# Estimates from a network trained on simulations (not first-principles results)

[ML-r²SCAN+rVV10] ζ-Fe2N-type W₂C(101) with a Nb(110) overlayer (remark: this method failed a lab check): Young contact angle θY = 24 degrees
[ML-r²SCAN+rVV10] Nb-terminated aluminium diboride-type NbB₂(0001) with an Ir(001) overlayer (remark: this method failed a lab check): Young contact angle θY = 21 degrees